- tetragonal ordered MgIn$_{0.8}$Ga$_{0.2}$ in P4/mmm: ML-r²SCAN ħω_p 9.04 eV
- melt-quenched amorphous (Al$_2$O$_3$)$_{0.486}$(Ta$_2$O$_5$)$_{0.315}$(ZrO$_2$)$_{0.198}$: ML-r²SCAN+rVV10 (remark: a learned potential made the glass) Young's modulus of elasticity 125 GPa
- PbMoO5 in C2/c, (110) surface, from the bulk band edges: ML-r²SCAN+U ionization potential (IP) 8.97 eV
- film of trigonal ZrTe$_2$ (0001) on monoclinic Pt$_3$Si (11$\bar{1}$): ML-r²SCAN+rVV10 (remark: this method failed a lab check) interfacial work of separation 1.04 J m-2
- monoclinic As$_2$Se$_3$ in P2$_1$/c, As-site Ge: an ML model of the study of a defect (r²SCAN+rVV10, against HSE06's band edges) (remark: further charges may be stable) energy of formation of the defect with the Fermi energy at the gap centre, in the growth limit that favours it 0.71 eV
- orthorhombic CoPt$_9$Si$_2$Sn$_5$ in Pmmn: ML-r²SCAN G 54 GPa
- cubic ScPt$_3$ (100) on top of antifluorite Be$_2$C (111): ML-r²SCAN+rVV10 with HSE06 band edges (remark: this method failed a lab check) electron Schottky barrier 1.37 eV
- MgBe3S4 in R3m, S migration by the interstitial mechanism, path: the easiest: ML-r²SCAN on a learned potential's paths migration barrier 0.37 eV
- hexagonal MoRh$_5$ in P$\bar{6}$2m, (11$\bar{2}$1) slab: ML-r²SCAN work function 4.93 eV
- NiSi$_2$/CdSe (000$\bar{1}$) metal-semiconductor junction: ML-r²SCAN interface energy 0.93 J m-2
- tetragonal Mn$_{12}$Tm in I4/mmm: ML-r²SCAN G 64 GPa
- tetragonal ordered Cd$_{0.8}$Mg$_{0.2}$S in I$\bar{4}$: ML-r²SCAN+rVV10 bulk modulus B$_0$ 62 GPa
- baghdadite (Ca$_3$O$_9$Si$_2$Zr), Si-site P, growth conditions most conducive to defect formation: ML-r²SCAN with HSE06 band edges (remark: further charges may be stable) midgap formation energy -0.23 eV
- cubic AsGeW$_2$ in Pm$\bar{3}$m, neutral W vacancy defect, W-rich limit: ML-r²SCAN E$_f$ -0.37 eV
- Sn in I41/amd, dilute Sc solute: ML-r²SCAN solution energy relative to the elemental solute -0.62 eV
- NbB/H-terminated diamond (001) metal-semiconductor junction: ML-r²SCAN interface energy 3.39 J m-2
- SrMnO3 in R-3m, (10-11) surface: ML-r²SCAN+U ionization potential (IP) 4.60 eV
- monolayer GaS on Ga(010): ML-r²SCAN+rVV10 with HSE06 band edges (remark: this method failed a lab check) electron Schottky barrier 0.88 eV
- Fm-3m Ag(111) on Pmc21 InGaN2(010) [wurtzite (10-10)]: ML-r²SCAN+rVV10 with HSE06 band edges (remark: this method failed a lab check) electron Schottky barrier 0.35 eV
- trigonal Bi$_2$Br$_9$Rb$_3$ in P$\bar{3}$m1, Br vacancy defect: ML-r²SCAN+rVV10 with HSE06 band edges (remark: further charges may be stable) acceptor ionization energy (0/−) 2.65 eV
- melt-quenched amorphous In$_{0.69}$Al$_{0.27}$Hf$_{0.04}$O$_{0.61}$N$_{0.61}$: ML-r²SCAN+rVV10 (remark: a learned potential made the glass) density 6.21 g cm⁻³
- two-layer CuInAs2Se6: ML-r²SCAN+rVV10 (remark: this method failed a lab check) work of adhesion 0.292 J m-2
- a-W$_{72}$Co$_6$B$_{22}$ (at.%): ML-r²SCAN (remark: a learned potential made the glass; the modulus is about 15% above a fully relaxed glass's) Young's modulus of elasticity 258 GPa
- 1L MoTe$_2$/Pb (110): ML-r²SCAN+rVV10 unrelaxed work of adhesion 0.43 J m-2
- tetragonal NiZr$_2$ in I4/mmm, Zr vacancy migration, path: the easiest: ML-r²SCAN on a learned potential's paths migration barrier 0.49 eV
- Ru (0001)/W$_2$C (111): ML-r²SCAN+rVV10 (remark: this method failed a lab check) interfacial work of separation 4.37 J m-2
- monoclinic GeO$_3$Zn$_2$ in P2$_1$, at T = 300 K: ML-r²SCAN lattice thermal conductivity without isotope scattering 3.4 W/m-K
- hexagonal Bi$_2$CoHf$_6$ in P$\bar{6}$2m, (10$\bar{1}$0) slab: ML-r²SCAN work function 3.93 eV
- rhombohedral As$_2$CaIn$_2$ in R$\bar{3}$m, (0001) slab, from the bulk band edges: ML-HSE ionization potential (IP) 4.26 eV
- triclinic CsO$_6$Pb$_5$RhS$_6$ in P$\bar{1}$: ML-HSE predicted E$_{gap}$ 1.69 eV
- crystalline MoAlC2 on amorphous Al2O3 with 2 O/nm² between them: ML-r²SCAN (remark: a learned potential made the glass; this method failed a lab check) effective gate work function φ$_m$,eff 3.84 eV
- tetragonal As$_2$Cd in I4$_1$22, As-site Sn: ML-r²SCAN+rVV10 with HSE06 band edges (remark: further charges may be stable) acceptor ionization energy (0/−) 0.24 eV